Machine-learning estimates, not calculations

diamond cubic Si [Fd-3m], O on Si's site next to interstitial Fe / ML-HSE / binding energy (positive if they attract) (between neutral defects) 1.6 eV
4H-SiC, Cr–Mg defect pair (Cr_i–Mg_Si) / surrogate HSE / binding energy (positive if they attract) (Mg_Si(-2) + Cr_i(+1) → Mg_Si–Cr_i(-1)) 1.79 eV
monoclinic Ga2O3, N–As defect pair (N_O–As_Ga) / surrogate HSE / binding energy (positive if they attract) (As_Ga(+2) + N_O(0) → As_Ga–N_O(+2)) 0.28 eV
o-HfO2 [Pca2_1, #29], O–Be defect pair (O_Hf–Be_Hf) / ML-HSE / binding energy (positive if they attract) (Fermi level at the conduction band's bottom) -0.66 eV
alpha-quartz SiO2 [P3221], Lu on Si's site next to interstitial O / ML-predicted HSE / binding energy (positive if they attract) (Fermi level at the conduction band's bottom) -0.76 eV
2H-WS2, O–Si defect pair (O_i–Si_W) / estimated HSE / binding energy (positive if they attract) (between neutral defects) 0.8 eV
h-BN, P–Hf defect pair (P_N–Hf_B) / estimated HSE / binding energy (positive if they attract) (Fermi level at the conduction band's bottom) 1.65 eV
zinc-blende GaP [F-43m], Sb on Ga's site next to interstitial Fe / ML-estimated HSE / binding energy (positive if they attract) (Sb_Ga(+2) + Fe_i(0) → Sb_Ga–Fe_i(+2)) 0.05 eV
Ge, Ga–F defect pair (Ga_Ge–F_Ge) / ML-HSE / binding energy (positive if they attract) (Fermi level at the valence band's top) 1.47 eV
cassiterite (SnO2), C–Al defect pair (C_O–Al_Sn) / estimated HSE / binding energy (positive if they attract) (between neutral defects) 3.44 eV
CaF2 [Fm-3m, #225], Mg–As defect pair (Mg_Ca–As_Ca) / ML-estimated HSE / binding energy (positive if they attract) (As_Ca(-3) + Mg_Ca(0) → As_Ca–Mg_Ca(-3)) 0.39 eV
AlN, Y–Sb defect pair (Y_Al–Sb_Al) / estimated HSE / binding energy (positive if they attract) (Sb_Al(-1) + Y_Al(0) → Sb_Al–Y_Al(-1)) 0.42 eV
ordered Hf0.5Zr0.5O2 [Pc, #7], H–B defect pair (H_i–B_Hf), chemically ordered alloy / ML-predicted HSE / binding energy (positive if they attract) (Fermi level at the conduction band's bottom) 0.25 eV
GaAs, Li–Hf defect pair (Li_i–Hf_Ga) / ML-estimated HSE / binding energy (positive if they attract) (Fermi level at mid-gap) -0.26 eV
CdTe, C–Br defect pair (C_Cd–Br_Te) / estimated HSE / binding energy (positive if they attract) (between neutral defects) 0.69 eV
bixbyite In2O3 [Ia-3], S on O's site next to Zr on In's site / ML-HSE / binding energy (positive if they attract) (between neutral defects) -0.25 eV